- GeNb$_{2}$S$_{4}$ (P2$_{1}$/c, No. 14): ML-hybrid DFT (HSE06) estimated energy band gap 0.25 eV
- Tl$_{2}$GeAsPd$_{10}$ (R3c, No. 161): ML-hybrid DFT (HSE06) estimated energy band gap 0.00 eV
- CdZn$_{2}$Be$_{2}$Mg$_{4}$As$_{4}$P$_{2}$ (Pm, No. 6): ML-hybrid DFT (HSE06) estimated energy band gap 1.36 eV
- RbAlGeSe4 (P21/m): ML-hybrid DFT (HSE06) estimated energy band gap 2.61 eV
- Ba3Te2S (C2/c): ML-GW (G0W0@HSE06) estimated energy band gap 3.34 eV
- RuTi$_{14}$O$_{9}$ (Pm, No. 6): ML-hybrid DFT (HSE06) estimated energy band gap 0.00 eV
- TiAl$_{2}$ZnN$_{4}$ (Pc, No. 7): ML-GW (G0W0@r²SCAN) estimated energy band gap 4.66 eV
- Zn2TeO (Cm): ML-DD-RSH-CAM with spin-orbit coupling estimated energy band gap 1.30 eV
- PdMgY$_{2}$O$_{6}$ (Cmc2$_{1}$, No. 36): ML-hybrid DFT (HSE06) estimated energy band gap 3.00 eV
- Pu2IF4 (R-3m): ML-hybrid DFT (HSE06) estimated energy band gap 0.08 eV
- InBS$_{3}$ (P$\bar{6}$2c, No. 190): ML-G0W0 with spin-orbit coupling estimated energy band gap 2.85 eV
- FrCl (Fm$\bar{3}$m, No. 225): ML-hybrid DFT (HSE06) estimated energy band gap 5.69 eV
- PtIr$_{2}$Hf$_{2}$ScSb$_{3}$ (P3m1, No. 156): ML-GW (G0W0@r²SCAN) estimated energy band gap 1.22 eV
- Cs5Mo4AsO16 (P-1): ML-G0W0 with spin-orbit coupling estimated energy band gap 5.92 eV
- Li3Mg2SbO6 (C2/m): ML-evGW0 estimated energy band gap 7.34 eV
- Ga$_{2}$CaGe$_{2}$P$_{2}$ (R$\bar{3}$m, No. 166): ML-hybrid DFT (HSE06) estimated energy band gap 0.64 eV
- LaHBrF (R$\bar{3}$m, No. 166): ML-hybrid DFT (HSE06) estimated energy band gap 5.22 eV
- NaBiGeS4 (P4/nnc): ML-hybrid DFT (HSE06) estimated energy band gap 2.20 eV
- ReMg$_{2}$CaO$_{6}$ (C2, No. 5): ML-hybrid DFT (HSE06) estimated energy band gap 1.51 eV
- UC4IN (P4/nmm): ML-hybrid DFT (HSE06) estimated energy band gap 1.14 eV
- BiF$_{3}$ (P2$_{1}$2$_{1}$2$_{1}$, No. 19): ML-hybrid DFT (HSE06) estimated energy band gap 6.32 eV
- AgV$_{2}$Na$_{3}$K$_{2}$Se$_{8}$ (P2$_{1}$, No. 4): ML-hybrid DFT (HSE06) estimated energy band gap 1.74 eV
- LaBaSbO$_{5}$ (P2$_{1}$, No. 4): ML-hybrid DFT (HSE06) estimated energy band gap 4.54 eV
- LaPO (Cmcm): ML-hybrid DFT (HSE06) estimated energy band gap 0.00 eV